Rough figures, taken from calculations and perturbed at random

* zircon-type HfSiO4, Y incorporated on the Hf sublattice next to Y incorporated on the Hf sublattice: approximate HSE06 Eb for Y(Hf)^-1 + Y(Hf)^0 -> (Y(Hf)-Y(Hf))^-1 (energy released on pairing) 0.15 eV
* diamond-cubic Ge in Fd-3m, As substitutional next to a Si substitutional: approximate HSE06 Eb for As(Ge)^+1 + Si(Ge)^0 -> (As(Ge)-Si(Ge))^+1 (energy released on pairing) -0.01 eV
* corundum (Al2O3), Zn incorporated on the Al sublattice next to a H interstitial defect: approximate HSE06 Eb for Zn(Al)^-1 + H(i)^+1 -> (Zn(Al)-H(i))^0 (energy released on pairing) 0.67 eV
* cubic Y2O3 in Ia-3, Al incorporated on the Y sublattice next to Si incorporated on the Y sublattice: approximate HSE06 Eb for Al(Y)^0 + Si(Y)^-1 -> (Al(Y)-Si(Y))^-1 (energy released on pairing) 0.77 eV
* bixbyite In2O3 in Ia-3, Sn on In's site next to Ti on In's site: approximate HSE06 Eb for neutral pair from neutral constituents (energy released on pairing) -0.32 eV
* α-quartz SiO2 in P3221, As on Si's site next to Ge on Si's site: approximate HSE06 Eb for neutral pair from neutral constituents (energy released on pairing) 0.11 eV
* 4H-SiC in P63mc, Cl on C's site next to interstitial F: approximate HSE06 Eb for Cl(C)^0 + F(i)^-1 -> (Cl(C)-F(i))^-1 (energy released on pairing) 0.63 eV
* diamond cubic Si in Fd-3m, Au on Si's site next to Ge on Si's site: approximate HSE06 Eb for Fermi energy at the valence band edge (energy released on pairing) 0 eV
* monoclinic HfO2 in P21/c, H interstitial defect next to a native O interstitial: approximate HSE06 Eb for neutral pair from neutral constituents (energy released on pairing) 3.23 eV
* ZnGaInO4 in P2/m, In monovacancy next to a H interstitial defect, ordered alloy structure: approximate HSE06 (remark: v_In–H_i(+2) can rearrange into a lower defect; the host may rearrange around v_In–H_i(+2); the host may rearrange around v_In(0)) Eb for V(In)^0 + H(i)^+1 + h⁺ -> (V(In)-H(i))^+2 (energy released on pairing) 2.1 eV
* 2H-WS2 in P63/mmc, O on S's site next to a vacancy of S: approximate HSE06 Eb for Fermi energy at the valence band edge (energy released on pairing) 0.42 eV
* Si2N2O in Cmc21, B on Si's site next to B on Si's site: approximate HSE06 (remark: the host may rearrange around B_Si–B_Si(0)) Eb for neutral pair from neutral constituents (energy released on pairing) 1.31 eV
* diamond (C), N substitutional next to a Sn substitutional: approximate HSE06 Eb for N(C)^-1 + Sn(C)^0 -> (N(C)-Sn(C))^-1 (energy released on pairing) 2.81 eV
* wurtzite GaN, Cd incorporated on the Ga sublattice next to In incorporated on the Ga sublattice: approximate HSE06 Eb for Cd(Ga)^-1 + In(Ga)^0 -> (Cd(Ga)-In(Ga))^-1 (energy released on pairing) 0.38 eV
* h-BN in P63/mmc, C on B's site next to a vacancy of N: approximate HSE06 (remark: C_B–v_N can rearrange into a lower defect) Eb for neutral pair from neutral constituents (energy released on pairing) 1.71 eV
* hexagonal La2O3 in P-3m1, F on O's site next to N on O's site: approximate HSE06 (remark: F_O–N_O(+1) is lower with its parts further apart) Eb for F(O)^+1 + N(O)^0 -> (F(O)-N(O))^+1 (energy released on pairing) -0.08 eV